# Estimates from a network trained on simulations for real and hypothetical materials

Within ML-r2SCAN+rVV10, the rutile-type IrO2(100)/hexagonal ZrB2(10-11) interface (remark: this method failed a lab check) is found to have a work of separation of 4.4 J/m².
Within ML-r2SCAN+U, Ba2In2O5 (space group Pnma) (remark: without LO-TO splitting) is found to have a highest zone-center phonon frequency of 661 cm⁻¹.
Within ML-DFT-r2SCAN, amorphous Co68Hf11B21 (remark: a learned potential made the glass; the modulus is about 15% above a fully relaxed glass's) is found to have a Young's modulus of 177 GPa.
Within ML-DFT-r2SCAN, CMg6Zr2 (space group R-3m) is found to have a bulk modulus of 57 GPa.
Within ML-r2SCAN+rVV10 with HSE06 band edges, the Fe(100)/single-layer WSi2N4 junction (remark: this method failed a lab check) is found to have an electron barrier of 0.2 eV.
Within ML-DFT-r2SCAN, the (120) surface of NdZrTiSi2 (space group P-1) is found to have a surface energy of 1.6 J/m².
Within ML-r2SCAN with HSE06's shift, amorphous (HfO2)0.84(SiO2)0.16 (remark: a learned potential made the glass; this method failed a lab check) is found to have a predicted Tauc gap of 5.6 eV.
The (1 1 0) facet of AlFe9 (space group P-1) was studied in ML-DFT-r2SCAN, where its work function equals 4.1 eV.
In3LiSb2Si (space group Imm2) was studied in ML-HSEsol, where its predicted band gap equals 0.5 eV.
Within ML-DFT-r2SCAN, the (100) surface of Sr2VBO6 (space group Pna21) is found to have a surface energy of 0.7 J/m².
The interchange of one Ag atom and one Ta atom in Ag2TaTe3 (space group C2/m) (charge: 0) was studied in ML-r2SCAN+rVV10, where its energy to exchange two nearby atoms equals 2.0 eV.
Nb2O5(111) covered by Tl(0001) was studied in ML-r2SCAN+rVV10 with HSE06 band edges, where its electron barrier equals 0.5 eV.
AlCs3S3 (space group P21/c) was studied in ML-DFT-r2SCAN, where its mean lattice thermal conductivity with one isotope of each element at 300 K by the Boltzmann equation in r2SCAN equals 0.3 W/(m K).
amorphous ZrO2 with a Co3Ag overlayer, interfacial oxygen 7 nm⁻² was studied in ML-DFT-r2SCAN (remark: a learned potential made the glass; this method failed a lab check), where its effective work function equals 5.1 eV.
the GaAs0.375P0.625/AlAs0.375P0.625 interface, pseudomorphic on GaP(110) was studied in ML-HSE06 + SOC (remark: this method failed a lab check), where its hole barrier from the first layer into the second equals 0.6 eV.
Within ML-r2SCAN+rVV10, CaGaO6SiY (space group Pm) is found to have a shear modulus of 110 GPa.